All values below are estimates from a machine-learned model of what the named method would give, not calculations or measurements. Some random noise has been added.

For the Hf-on-Cd substitution and interstitial Hf on neighbouring sites in CdTe (F-43m), the pairing energy (isolated neutral defects minus neutral pair, positive if bound) at the ML-estimated HSE06 level of theory is 0.4 eV.
ML-estimated HSE06 | C containing an interstitial Sc atom and the Te_C substitutional defect as nearest neighbours | neutral binding energy (referenced to the two isolated neutral defects, positive if pairing is favoured) | 2.6 eV
For a single H interstitial and substitutional Te on the Sb site side by side in zinc-blende GaSb, the pair dissociation energy (energy needed to split the neutral pair into isolated neutral defects) at the ML-estimated HSE06 level of theory is about 0.1 eV.
For a system consisting of the nearest-neighbour configuration of the Li-on-B substitution and the Al_B substitutional defect in zinc-blende BAs (remark: all defects neutral), the ML-estimated HSE06 binding energy is about 0.74 eV.
For the nearest-neighbour configuration of the Zn_i defect and Cl occupying one O site in MgO, we find the ML-estimated HSE06 neutral-state binding energy to be 0.1 eV.
Going by ML-estimated HSE06, the defect-pair binding energy for a defect pair in β-Si3N4 with the Li interstitial next to C occupying one Si site (remark: all defects neutral) should be 1.5 eV.
For the nearest-neighbour configuration of interstitial N and a single Pt interstitial in zinc-blende BAs, the defect-pair binding energy (all species neutral, positive for attraction) at the ML-estimated HSE06 level of theory is about 3.25 eV.
The short answer is that the ML-estimated HSE06 association energy (energy released on pairing, with all species neutral) for an extra Zr atom between lattice sites with substitutional Sb on the Te site as its nearest neighbour in CdTe (F-43m) is about 2.5 eV.
The ML-estimated HSE06 prediction for the pairing energy (isolated neutral defects minus neutral pair, positive if bound) of the first-neighbour pair formed by Na occupying one Ti site and an extra Ta atom between lattice sites in rutile TiO2 is 7.06 eV.
The ML-estimated HSE06 value of the binding energy (separated minus paired, all defects neutral) for the nearest-neighbour configuration of Se on the O sublattice and interstitial Cr in anatase TiO2 is 0.1 eV.
If ML-estimated HSE06 is used for a complex of C occupying one O site and one Co atom in place of a host Sr atom at nearest-neighbour separation in SrTiO3, the resulting complex binding energy (sum of the two neutral formation energies minus that of the neutral pair) is 3.57 eV.
